Predictions of a model fitted to DFT for real and hypothetical materials (not first-principles results).

formula & symmetry & functional & predicted electronic band gap [eV] \\
\hline
RhFe$_2$BO$_6$ & No. 33 & ML-DFT-HSE06 & 2.74 \\
In$_4$MgP$_4$S & No. 160 & ML-DFT-HSE06 & 1.66 \\
Zr$_3$Mg$_6$S$_4$O$_{25}$ & No. 130 & ML-DFT-HSE06 & 5.68 \\
AlGaK$_2$Te$_4$ & No. 121 & ML-DFT-HSE06 & 1.81 \\
Y$_4$Te$_2$AsS & No. 10 & ML-DFT-HSE06 & 0.00 \\
Cs2K4In3C6 & C2/m & ML-DFT-HSE06 & 0.00 \\
Gd$_{12}$Cs$_3$FrTe$_{14}$N$_4$ & No. 9 & ML-DFT-HSE06 & 1.61 \\
Cu2TaS4 & P-42m & ML-DFT-HSE06 & 0.00 \\